MnSiC2 (P3m1), (01-13) surface; ML-r2SCAN; workfunction 4.65 eV
LiCu2Se2 (P-3m1), (11-20) surface; ML-r2SCAN; workfunction 5.25 eV